Estimates for ideal, clean interfaces

the FeB-type TiB(101)/tetragonal Ta₂Ni(101) interface was studied in ML-estimated r²SCAN+rVV10, where its work of separation equals 5.2 J/m².

Within ML-estimated r²SCAN+rVV10, Fd-3m HfMo2(110) on Fm-3m Ir(100) is found to have a work of separation of 6.08 J/m².

Within ML-estimated r²SCAN+rVV10, Fm-3m NbC(100) on Fd-3m Pd13Te3(100) is found to have a work of separation of 2.87 J/m².

Within ML-estimated r²SCAN+rVV10, the cubic SrTl(110)/orthorhombic FeSe₂(010) interface (remark: this method failed a lab check: work of separation) is found to have a work of separation of 1.34 J/m².

Within ML-estimated r²SCAN+rVV10, the cubic K₂PtCl₆(100)/orthorhombic InOF(011) interface is found to have a work of separation of 0.35 J/m².

Within ML-estimated r²SCAN+rVV10, Pm-3m TaIr3(100) on R-3m MoB2(10-14) is found to have a work of separation of 4.68 J/m².

the cubic LaPt₂(111)/trigonal La₂O₂S(0001) interface was studied in ML-estimated r²SCAN+rVV10 (remark: this method failed a lab check: work of separation), where its work of separation equals 1.22 J/m².

Within ML-estimated r²SCAN+rVV10, the hexagonal Hf₂S(101̄2)/orthorhombic Ca₃VN₃(001) interface (remark: this method failed a lab check: work of separation) is found to have a work of separation of 2.45 J/m².

the tetragonal Nb₅Te₄(110)/hexagonal PdTe(0001) interface was studied in ML-estimated r²SCAN+rVV10, where its work of separation equals 1.16 J/m².

Within ML-estimated r²SCAN+rVV10, P6/mmm TiB2(10-12) on Pa-3 RuSe2(100) (remark: this method failed a lab check: work of separation) is found to have a work of separation of 2.8 J/m².

the tetragonal ZrH₂(101)/hexagonal NiSb(101̄1) interface was studied in ML-estimated r²SCAN+rVV10, where its work of separation equals 2.21 J/m².

the cubic HfN(100)/orthorhombic Mo₂C(010) interface was studied in ML-estimated r²SCAN+rVV10, where its work of separation equals 3.43 J/m².